Calculated results with some random noise added

An extra, interstitial N atom in monoclinic HfO2 in P21/c was studied in approximate HSE06 (remark: N_i can rearrange into a lower defect), where its transition level above valence band (+1/0) equals 2.15 eV.
The Mg-on-Si substitution next to the F_i defect in 4H-SiC was studied in approximate HSE06, where its location of ε(+1/0) above the valence band edge equals 0.16 eV.
A nearest-neighbor pair of a vacancy on the Ga site and a Sn atom occupying a Ga site in crystalline InGaZnO4, with Ga and Zn ordered in rows was studied in approximate HSE06 (remark: the host may rearrange around v_Ga(0); v_Ga can rearrange into a lower defect), where its E_B (neutral) equals 1.91 eV.
Within approximate HSE06, a vacancy of O next to a vacancy of Zr in monoclinic ZrO2 (remark: v_Zr can rearrange into a lower defect) is found to have a binding energy (positive if they attract) (v_O(+2) + v_Zr(-4) → v_O–v_Zr(-2)) of 3.25 eV.
A nearest-neighbor pair of silicon substituting for scandium and nitrogen replacing an oxygen atom in cubic Sc2O3 in Ia-3 was studied in approximate HSE06, where its neutral complex dissociation energy equals 3.6 eV.
One Ti atom in place of a host Hf atom directly beside the Al-on-Hf substitution in HfZrO4 in Pc (an ordered alloy) was studied in approximate HSE06 (remark: Al_Hf–Ti_Hf can rearrange into a lower defect), where its pair binding energy (Al_Hf(0) + Ti_Hf(0) → Al_Hf–Ti_Hf(0)) equals 0.71 eV.
The +4 state of Ge_i in wurtzite BeO was studied in approximate r2SCAN (remark: In r2SCAN another form that isn't compact lies up to 0.2 eV below the one that the barrier counts from), where its activation energy for migration (in all three dimensions) equals 2.85 eV.
Within approximate HSE06, the N_O substitutional defect with Si on the Ge sublattice as its nearest neighbour in quartz-type GeO2 (remark: the host may rearrange around N_O–Si_Ge(+2)) is found to have a +2/+1 level relative to the VBM of 0.21 eV.
Within approximate HSE06, one F atom in place of a host O atom as a nearest neighbour of a single Y atom replacing Hf in hafnon (HfSiO4) (remark: the host may rearrange around F_O–Y_Hf(-2); the host may rearrange around F_O(-1)) is found to have a binding energy (positive if they attract) (Fermi level at the conduction band's bottom) of -0.23 eV.
Within approximate r2SCAN, diffusing He interstitials in the 0 charge state in ZnO (wurtzite) is found to have a kinetic barrier to long-range diffusion (along [0 0 1]) of 1.15 eV.
A B vacancy in cubic BN was studied in approximate HSE06 (remark: v_B(-3) may not be converged), where its thermodynamic -2/-3 level above the valence band equals 3.57 eV.
Zn migration by the interstitial mechanism in AlAs in F-43m (zinc-blende, charge +2) was studied in approximate HSE06, where its kinetic barrier to long-range diffusion (in all three dimensions) equals 0.56 eV.
Within approximate HSE06, a nearest-neighbor pair of an O_i interstitial and an O interstitial in alpha-quartz SiO2 is found to have an energy released by the reaction O_i(0) + O_i(0) → O_i–O_i(0) of 1.83 eV.
Within approximate HSE06, the first-neighbour pair formed by Ge on the Al sublattice and one Zr atom in place of a host Al atom in w-AlN is found to have a position of the +2/0 level above the VBM of 3.86 eV.
The N_Si-Sn_Si complex in silicon was studied in approximate HSE06, where its energy released by the reaction N_Si(0) + Sn_Si(0) → N_Si–Sn_Si(0) equals 0.56 eV.
Within approximate HSE06, a vacancy of Al next to interstitial H in θ-Al2O3 is found to have a E(0/-1) − E_VBM of 1.04 eV.